Compound; Symmetry; Case; Functional; Remark; Result
Th-Ni-Zn compound ThNi3Zn9; R32; neutral V(Th), under thorium-rich conditions; ML-DFT-r2SCAN; -; ΔE_f 3.34 eV
non-crystalline Si3S7; -; -; ML-r2SCAN+rVV10; a learned potential made the glass; tensile modulus 11.7 GPa
bilayer MgCl2 (space group 164); -; -; ML-r2SCAN+rVV10; this method failed a lab check; interfacial work of separation 0.168 J/m2
Li-Mg compound LiMg; Imma; (013) surface plane; ML-DFT-r2SCAN; -; WF 3.38 eV
non-crystalline W-doped ZrO2 (10 cation % W); -; -; ML-r2SCAN+rVV10; a learned potential made the glass; energy of formation -3.47 eV/atom
manganese silicide Mn2Si; P4/nmm; (101) surface plane; ML-DFT-r2SCAN; -; specific surface energy 1.66 J/m2
cubic ZnS(110) contacted by Hf3Si2(111); -; -; ML-r2SCAN+rVV10 with HSE06 band edges; this method failed a lab check; Φ_Bn 1.00 eV
AgAlTe2(101) contacted by Sc3InN(110); -; -; ML-r2SCAN+rVV10 with HSE06 band edges; this method failed a lab check; Φ_Bn 0.84 eV
Ag3Ge5As6; I-43m; at 300 K; ML-DFT-r2SCAN; -; κ_L (isotopically pure) 0.58 W/mK
amorphous Au85La15 oxide; -; -; ML-DFT-r2SCAN; a learned potential made the glass; static relative permittivity 15.5
non-crystalline (Hf0.78Sn0.22)O2; -; -; ML-r2SCAN+rVV10; a learned potential made the glass; tensile modulus 144 GPa
Ag(111) bonded to orthorhombic perovskite-structured CaTiO3(001); -; -; ML-r2SCAN+rVV10 with HSE06 band edges; -; Φ_Bn 0.37 eV
Gd-Rh-Pb compound Gd2Rh2Pb; Cmmm; -; ML-DFT-r2SCAN; -; E_form -0.77 eV/atom
K2Sc4TlAgS8; P21/m; (102) surface; ML-r2SCAN+rVV10; -; specific surface energy 0.57 J/m2
Na2MgSiTe4; Pc; -; ML-r2SCAN+rVV10; -; E_form -0.72 eV/atom
Rb-Cs-Ag-Pt compound Rb2CsAg9Pt6; Cmmm; -; ML-DFT-r2SCAN; -; electron-phonon resistivity at 300 K 17.9 uOhm cm